- SrNiP (space group P63/mmc), Sr and Ni on each other's sites, charge: 0: ML-r²SCAN energy to exchange two nearby atoms 5.19 eV
- junction between SrHfO3 and Pb0.5Sr0.5HfO3 grown on BaSnO3(001): an ML model of a dielectric-dependent hybrid+SOC (remark: this method failed a lab check) electron barrier from the first layer into the second -0.78 eV
- tetragonal SrSn8 (space group I4/mmm): ML-r²SCAN shear modulus 11.6 GPa
- CdZr4(PO4)6 (space group R-3), interstitial Zr: ML-r2SCAN with HSE06 band edges (remark: further charges may be stable) transition level above valence band (+1/0) 5.40 eV
- monoclinic vanadyl arsenate (space group C2/c): ML-r2SCAN+rVV10 electron effective mass 2.53 m_e
- junction between Sr0.5Pb0.5Hf0.5Ge0.5O3 and SrHf0.5Zr0.5O3 grown on SrTiO3(001): an ML model of a dielectric-dependent hybrid+SOC (remark: this method failed a lab check) hole barrier from the first layer into the second 1.19 eV
- orthorhombic Zn3BeSe4 (space group Imma), (010) facet, from the bulk band edges: ML-HSE ionization potential 6.17 eV
- rhombohedral AgRhO2 (space group R-3m), O-site H, growth conditions giving the lowest defect formation energy: ML-r2SCAN with HSE06 band edges (remark: further charges may be stable) formation energy with Fermi level in mid gap 1.66 eV
- amorphous Al2O3-SiO2-Y2O3-TiO2 (molar ratio 62.7:25.4:6.8:5.1): an ML model of a learned potential density 3.05 g/cm³
- tetragonal CuTiNH (space group P4/mmm): ML-HSE predicted band gap 0.00 eV
- tetragonal LiGa2AgO4 (space group P4/mmm), (110) facet: ML-r²SCAN ionization potential 5.40 eV
- monoclinic PbBOF3 (space group P21/c): ML-r2SCAN+rVV10 electron effective mass 1.06 m_e
- C14F10ClP (space group P21): ML-r2SCAN+rVV10 electron effective mass 4.4 m_e
- film of TiAl (101) on La-ended La2SiO5 (010) (X1 oxyorthosilicate type): ML-r2SCAN+rVV10 with HSE06 band edges electron barrier 1.69 eV
- amorphous La55Al32Ge13 oxide: ML-r²SCAN (remark: a learned potential made the glass) formation energy -3.30 eV/atom
- ZrSc2Be6V4O18 (space group I4/mmm): ML-r2SCAN+U electron effective mass 4.4 m_e